Rough figures, taken from calculations and perturbed at random.

Checked the approximate r²SCAN valence band step from InP to In0.5Al0.5As for the In0.5Al0.5As-on-InP(001) heterointerface and got about 0.3 eV.
The conduction band step from GeTe to Bi2Se3 that approximate r²SCAN+rVV10 with HSE06 band edges assigns to R-3m Bi2Se3(0001) on Fm-3m GeTe(111) is -0.9 eV.
For the E(solute at interface) − E(solute in bulk Si0.75Ge0.25) for Bi in place of Ge or Si at the interface of Si0.75Ge0.25 on Si(001) (0.84×10¹⁴ per cm²) (remark: the alloy is an ordered stand-in), the approximate r²SCAN value is 0.0 eV.
Density functional theory with approximate r²SCAN+rVV10 with HSE06 band edges puts the conduction band step from InN to Ba2CaWO6 for a film of Ba2CaWO6 (110) on InN (11-20) at about 1.74 eV.
This section concerns LaPd5 on top of diamond (001) (remark: this method failed its lab check), whose Schottky barrier height for electrons in approximate r²SCAN with HSE06 band edges is 3.82 eV.
We report the approximate r²SCAN Em along [0 0 1] for Ge diffusing interstitially in β-Ga2O3 (4+ charge state) (remark: In r2SCAN a form with the displaced host atom further from the guest, or the host further rearranged, lies up to 0.1 eV below the lowest compact form) as 1.2 eV.
Within the approximate r²SCAN+rVV10 with HSE06 band edges approximation, the conduction band step from WSeTe to HfSeS for HfSeS on WSeTe (remark: unreliable, as it has next to no gap) takes the value about -0.93 eV.
Applied to a Σ11(113) grain boundary in Ir with O in hole 1, approximate r²SCAN (VASP, on a learned potential's structure, cutoff ev: 450, mesh ang: 32) gives the segregation energy per defect as about -1.30 eV.
Approximate r²SCAN | Sn solute in Rh at 400 K | grain boundary segregation free energy | -0.40 eV
For reference, the approximate r²SCAN pairing energy (S_O^•• + Li_i^• ⇌ (S_O-Li_i)^•••, > 0 is attractive) for S on O's site next to interstitial Li in beta-Ga2O3 (C2/m) is -0.6 eV.
In the case of diffusion of Si-site Se via Si vacancies in 3C-SiC (1+ charge state, unpaired electrons: 1), the highest transition-state energy among solute hops from approximate HSE06 is about 6.66 eV.
With the approximate HSE06 functional, the pairing energy (neutral defects, > 0 is attractive) for the (Al_Ga + C_O) complex in monoclinic Ga2O3 works out to -0.65 eV.
